* In₀.₁₂₅Al₀.₁₈₇₅Ga₀.₆₈₇₅P/AlGaP (Al content 18.75%) heterojunction (substrate: GaP(001)): ML-HSE06+SOC (remark: this method failed a lab check) valence band offset ΔEv (positive if lower in Al₀.₁₈₇₅Ga₀.₈₁₂₅P) 0.1 eV
* GaAsSb (Sb content 18.75%)/GaPSb (Sb content 31.25%) heterojunction (substrate: GaAs(110)): ML-HSE06+SOC (remark: this method failed a lab check) valence band offset ΔEv (positive if lower in GaP₀.₆₈₇₅Sb₀.₃₁₂₅) 0.1 eV
* In0.625Al0.375P/ZnSe on GaAs(001): ML-HSE06+SOC (remark: this method failed a lab check) valence band offset ΔEv (positive if lower in ZnSe) 0.3 eV
* Al0.1875Ga0.8125As/Zn0.4375Cd0.3125Mg0.25S0.375Se0.625 on ZnSe(001): ML-HSE06+SOC (remark: this method failed a lab check) valence band offset ΔEv (positive if lower in Zn₀.₄₃₇₅Cd₀.₃₁₂₅Mg₀.₂₅S₀.₃₇₅Se₀.₆₂₅) 1.2 eV
* ZnSTe (Te content 50%)/AlGaAs (Al content 43.75%) heterojunction (substrate: AlAs₀.₅₆₂₅P₀.₄₃₇₅(001)): ML-HSE06+SOC (remark: this method failed a lab check) valence band offset ΔEv (positive if lower in Al₀.₄₃₇₅Ga₀.₅₆₂₅As) -0.2 eV
* AlGaSb (Al content 25%)/In₀.₆₂₅Al₀.₃₁₂₅Ga₀.₀₆₂₅As heterojunction (substrate: AlAs(001)): ML-HSE06+SOC (remark: this method failed a lab check) valence band offset ΔEv (positive if lower in In₀.₆₂₅Al₀.₃₁₂₅Ga₀.₀₆₂₅As) 1.0 eV
* Al0.0625Ga0.9375As0.9375Sb0.0625/Al0.6875Ga0.3125As0.8125Sb0.1875 on InP(001): ML-HSE06+SOC (remark: this method failed a lab check) valence band offset ΔEv (positive if lower in Al₀.₆₈₇₅Ga₀.₃₁₂₅As₀.₈₁₂₅Sb₀.₁₈₇₅) 0.3 eV
* In₀.₅₆₂₅Al₀.₄₃₇₅As₀.₅₆₂₅P₀.₄₃₇₅/AlPSb (Sb content 56.25%) heterojunction (substrate: InP(001)): ML-HSE06+SOC (remark: this method failed a lab check) valence band offset ΔEv (positive if lower in AlP₀.₄₃₇₅Sb₀.₅₆₂₅) -0.3 eV
* AlGaAs (Al content 87.5%)/AlGaAs (Al content 62.5%) heterojunction (substrate: GaAs(001)): ML-HSE06+SOC (remark: this method failed a lab check) valence band offset ΔEv (positive if lower in Al₀.₆₂₅Ga₀.₃₇₅As) -0.2 eV
* Zn₀.₉₃₇₅Cd₀.₀₆₂₅S₀.₃₇₅Te₀.₆₂₅/InAs heterojunction (substrate: InP(001)): ML-HSE06+SOC (remark: this method failed a lab check) valence band offset ΔEv (positive if lower in InAs) -0.4 eV
* GaAsP (P content 6.25%)/InAlAs (In content 62.5%) heterojunction (substrate: In₀.₃₇₅Al₀.₆₂₅As(001)): ML-HSE06+SOC (remark: this method failed a lab check) valence band offset ΔEv (positive if lower in In₀.₆₂₅Al₀.₃₇₅As) 0.2 eV
* In₀.₆₂₅Ga₀.₃₇₅As₀.₆₈₇₅P₀.₃₁₂₅/InAlP (In content 37.5%) heterojunction (substrate: InP(001)): ML-HSE06+SOC (remark: this method failed a lab check) valence band offset ΔEv (positive if lower in In₀.₃₇₅Al₀.₆₂₅P) 0.4 eV
* In₀.₁₈₇₅Al₀.₇₅Ga₀.₀₆₂₅P/In₀.₅Al₀.₅As₀.₅P₀.₅ heterojunction (substrate: InP(001)): ML-HSE06+SOC (remark: this method failed a lab check) valence band offset ΔEv (positive if lower in In₀.₅Al₀.₅As₀.₅P₀.₅) -0.1 eV
* GaAsSb (Sb content 31.25%)/In₀.₁₂₅Ga₀.₈₇₅As₀.₅₆₂₅Sb₀.₄₃₇₅ heterojunction (substrate: GaAs(110)): ML-HSE06+SOC (remark: this method failed a lab check) valence band offset ΔEv (positive if lower in In₀.₁₂₅Ga₀.₈₇₅As₀.₅₆₂₅Sb₀.₄₃₇₅) -0.2 eV
* InGaAs (In content 56.25%)/GaAsSb (Sb content 50%) heterojunction (substrate: InP(001)): ML-HSE06+SOC (remark: this method failed a lab check) valence band offset ΔEv (positive if lower in GaAs₀.₅Sb₀.₅) -0.4 eV
* ZnSTe (Te content 43.75%)/AlGaAs (Al content 37.5%) heterojunction (substrate: GaAs(001)): ML-HSE06+SOC (remark: this method failed a lab check) valence band offset ΔEv (positive if lower in Al₀.₃₇₅Ga₀.₆₂₅As) -0.3 eV
* Al₀.₅₆₂₅Ga₀.₄₃₇₅As₀.₃₁₂₅P₀.₆₈₇₅/AlGaAs (Al content 62.5%) heterojunction (substrate: In₀.₃₇₅Ga₀.₆₂₅As(001)): ML-HSE06+SOC (remark: this method failed a lab check) valence band offset ΔEv (positive if lower in Al₀.₆₂₅Ga₀.₃₇₅As) -0.1 eV
* In₀.₃₁₂₅Al₀.₆₈₇₅As₀.₆₈₇₅Sb₀.₃₁₂₅/GaPSb (Sb content 62.5%) heterojunction (substrate: In₀.₅Ga₀.₅As(001)): ML-HSE06+SOC (remark: this method failed a lab check) valence band offset ΔEv (positive if lower in GaP₀.₃₇₅Sb₀.₆₂₅) -0.3 eV
* In0.375Ga0.625As/Al0.4375Ga0.5625As on GaAs(001): ML-HSE06+SOC (remark: this method failed a lab check) valence band offset ΔEv (positive if lower in Al₀.₄₃₇₅Ga₀.₅₆₂₅As) 0.4 eV
* GaN/In₀.₁₂₅Al₀.₄₃₇₅Ga₀.₄₃₇₅N heterojunction (substrate: Al₀.₁₈₇₅Ga₀.₈₁₂₅N(0001)): ML-HSE06+SOC (remark: this method failed a lab check) valence band offset ΔEv (positive if lower in In₀.₁₂₅Al₀.₄₃₇₅Ga₀.₄₃₇₅N) 0.1 eV
* InGaSb (In content 25%)/InGaAs (In content 25%) heterojunction (substrate: InAs₀.₈₁₂₅Sb₀.₁₈₇₅(001)): ML-HSE06+SOC (remark: this method failed a lab check) valence band offset ΔEv (positive if lower in In₀.₂₅Ga₀.₇₅As) 0.3 eV
* CdS/AlP on GaAs(001): ML-HSE06+SOC (remark: this method failed a lab check) valence band offset ΔEv (positive if lower in AlP) -0.6 eV
* In0.0625Al0.9375As/InAs on AlAs0.125Sb0.875(001): ML-HSE06+SOC (remark: this method failed a lab check) valence band offset ΔEv (positive if lower in InAs) -0.2 eV
* ZnO/MgZnO (Mg content 6.25%) heterojunction (substrate: Mg₀.₁₈₇₅Zn₀.₈₁₂₅O(101̄0)): ML-HSE06+SOC (remark: this method failed a lab check) valence band offset ΔEv (positive if lower in Mg₀.₀₆₂₅Zn₀.₉₃₇₅O) 0.1 eV
* InAlAs (In content 56.25%)/In₀.₃₁₂₅Ga₀.₆₈₇₅P₀.₁₂₅Sb₀.₈₇₅ heterojunction (substrate: GaSb(001)): ML-HSE06+SOC (remark: this method failed a lab check) valence band offset ΔEv (positive if lower in In₀.₃₁₂₅Ga₀.₆₈₇₅P₀.₁₂₅Sb₀.₈₇₅) -0.7 eV
* InGaAs (In content 87.5%)/In₀.₅Al₀.₅As₀.₆₂₅Sb₀.₃₇₅ heterojunction (substrate: AlAs₀.₁₂₅Sb₀.₈₇₅(001)): ML-HSE06+SOC (remark: this method failed a lab check) valence band offset ΔEv (positive if lower in In₀.₅Al₀.₅As₀.₆₂₅Sb₀.₃₇₅) -0.1 eV
* In0.125Al0.875N/Al0.625Ga0.375N on Al0.5Ga0.5N(0001): ML-HSE06+SOC (remark: this method failed a lab check) valence band offset ΔEv (positive if lower in Al₀.₆₂₅Ga₀.₃₇₅N) 0.0 eV
* GaAsSb (Sb content 50%)/In₀.₆₈₇₅Ga₀.₃₁₂₅As₀.₅Sb₀.₅ heterojunction (substrate: InP(001)): ML-HSE06+SOC (remark: this method failed a lab check) valence band offset ΔEv (positive if lower in In₀.₆₈₇₅Ga₀.₃₁₂₅As₀.₅Sb₀.₅) -0.2 eV
* AlGaAs (Al content 31.25%)/AlAsP (P content 50%) heterojunction (substrate: GaAs(110)): ML-HSE06+SOC (remark: this method failed a lab check) valence band offset ΔEv (positive if lower in AlAs₀.₅P₀.₅) 0.6 eV
* GaAsP (P content 87.5%)/GaPSb (Sb content 43.75%) heterojunction (substrate: In₀.₃₇₅Ga₀.₆₂₅As(001)): ML-HSE06+SOC (remark: this method failed a lab check) valence band offset ΔEv (positive if lower in GaP₀.₅₆₂₅Sb₀.₄₃₇₅) -0.3 eV
* Ge0.9375Sn0.0625/In0.1875Ga0.8125As0.625P0.375 on Si0.6875Ge0.3125(001): ML-HSE06+SOC (remark: this method failed a lab check) valence band offset ΔEv (positive if lower in In₀.₁₈₇₅Ga₀.₈₁₂₅As₀.₆₂₅P₀.₃₇₅) 0.8 eV
* CdMgTe (Cd content 56.25%)/Hg₀.₅Mg₀.₅Se₀.₄₃₇₅Te₀.₅₆₂₅ heterojunction (substrate: MgTe(001)): ML-HSE06+SOC (remark: this method failed a lab check) valence band offset ΔEv (positive if lower in Hg₀.₅Mg₀.₅Se₀.₄₃₇₅Te₀.₅₆₂₅) -0.1 eV